# Approximate values from a learned model for materials that may not exist (not calculations)

## LiCuGaAlS4 [P2221]
ML-r²SCAN results
conduction-band effective mass: 0.32 m_e

## Pnma SrRuO3(100) on R-3m BaGeF6(11-20), fit 2
ML-r2SCAN+rVV10 with HSE06 band edges results
remark: this method failed a lab check
n-type Schottky barrier height: 2.07 eV

## SrRe2P2 [I4/mmm]
ML-r2SCAN, quasi-harmonic to first order results
mean linear thermal expansion coefficient at 300 K from r2SCAN: 8.4 ×10⁻⁶ K⁻¹

## K3U3As2I18Cl10 [R-3]
ML-r2SCAN+rVV10 results
incompressibility: 11.0 GPa

## Al3TaO7 [P-1], neutral oxygen monovacancy, oxygen chemical potential at its upper limit
ML-r²SCAN results
energy of formation: 6.57 eV

## lithium(110)/zinc blende-type silicon carbide (110) interface
ML-r2SCAN+rVV10 with HSE06 band edges results
n-type Schottky barrier height: 0.60 eV

## In0.875Ga0.125As/GaAs0.25Sb0.75 on InP(001)
ML-HSE06 with spin–orbit coupling results
remark: this method failed a lab check
valence band offset (In0.875Ga0.125As relative to GaAs0.25Sb0.75): -0.51 eV

## Sr6Te5TiO18 [P2_12_12_1]
ML-r2SCAN+U results
formation energy from the elements: -2.36 eV atom⁻¹